Task: estimate the ML-r²SCAN+rVV10 result for ML BiOCl on a TaC (100) electrode.
Answer: work of adhesion W_adh for rigid separation 0.48 J/m2

Task: estimate the ML-r²SCAN+rVV10 result for ML BiOI on a RhTe2 electrode.
Answer: work of adhesion W_adh for rigid separation 0.24 J/m2

Q: What does ML-r²SCAN+rVV10 give for ML phosphorene on a Ru (0001) electrode?
A: The work of adhesion W_adh for rigid separation is 3.80 J/m2.

Task: estimate the ML-r²SCAN+rVV10 result for ML GaS on a VS2 electrode.
Answer: work of adhesion W_adh for rigid separation 0.26 J/m2

Task: estimate the ML-r²SCAN+rVV10 result for monolayer GeS on MoSi2(110).
Answer: work of adhesion W_adh for rigid separation 1.44 J/m2

Q: What does ML-r²SCAN+rVV10 give for ML WSSe (Se side down) on a Ti3C2Cl2 electrode?
A: The work of adhesion W_adh for rigid separation is 0.29 J/m2.

Task: estimate the ML-r²SCAN+rVV10 result for ML GaTe on a Ti3C2Cl2 electrode.
Answer: work of adhesion W_adh for rigid separation 0.21 J/m2

Task: estimate the ML-r²SCAN+rVV10 result for ML SnS2 on a ZrSiS electrode.
Answer: work of adhesion W_adh for rigid separation 0.24 J/m2

Q: What does ML-r²SCAN+rVV10 give for ML InSe on a Sb (01-12) electrode?
A: The work of adhesion W_adh for rigid separation is 0.30 J/m2.

Q: What does ML-r²SCAN+rVV10 give for ML PbI2 on a Cu3Au (111) electrode?
A: The work of adhesion W_adh for rigid separation is 0.39 J/m2.

Q: What does ML-r²SCAN+rVV10 give for ML TiS3 on a VTe2 electrode?
A: The work of adhesion W_adh for rigid separation is 0.31 J/m2.

Q: What does ML-r²SCAN+rVV10 give for monolayer antimonene on Ti(10-11)?
A: The work of adhesion W_adh for rigid separation is 3.66 J/m2.

Q: What does ML-r²SCAN+rVV10 give for ML PdS2 on an Os (0001) electrode?
A: The work of adhesion W_adh for rigid separation is 2.79 J/m2.

Q: What does ML-r²SCAN+rVV10 give for ML WSSe (S side down) on a PdTe2 electrode?
A: The work of adhesion W_adh for rigid separation is 0.28 J/m2.

Q: What does ML-r²SCAN+rVV10 give for ML MoSi2N4 on a Pd (110) electrode?
A: The work of adhesion W_adh for rigid separation is 0.75 J/m2.

Q: What does ML-r²SCAN+rVV10 give for ML GaSe on a TiTe2 electrode?
A: The work of adhesion W_adh for rigid separation is 0.25 J/m2.

Q: What does ML-r²SCAN+rVV10 give for ML MoSe2 on a TaN (100) electrode?
A: The work of adhesion W_adh for rigid separation is 1.36 J/m2.

Q: What does ML-r²SCAN+rVV10 give for ML GaS on a TaN (100) electrode?
A: The work of adhesion W_adh for rigid separation is 2.09 J/m2.

Q: What does ML-r²SCAN+rVV10 give for ML MoSSe (Se side down) on an Au (100) electrode?
A: The work of adhesion W_adh for rigid separation is 0.73 J/m2.

Q: What does ML-r²SCAN+rVV10 give for ML WSi2N4 on a Td-WTe2 electrode?
A: The work of adhesion W_adh for rigid separation is 0.27 J/m2.

Q: What does ML-r²SCAN+rVV10 give for ML antimonene on a PdBi2 electrode?
A: The work of adhesion W_adh for rigid separation is 0.35 J/m2.

Task: estimate the ML-r²SCAN+rVV10 result for ML PdSe2 on an In (001) electrode.
Answer: work of adhesion W_adh for rigid separation 0.68 J/m2

Task: estimate the ML-r²SCAN+rVV10 result for ML WS2 on an Ag (100) electrode.
Answer: work of adhesion W_adh for rigid separation 0.68 J/m2

Task: estimate the ML-r²SCAN+rVV10 result for ML MoSe2 on a Nb2CS2 electrode.
Answer: work of adhesion W_adh for rigid separation 0.37 J/m2